Neural-network predictions for known or invented materials (not first-principles results).

Ca3Y3Zn3Au2 in P-1 by ML-r2SCAN meta-GGA → ε″ (interband, 1.25 eV) 26.5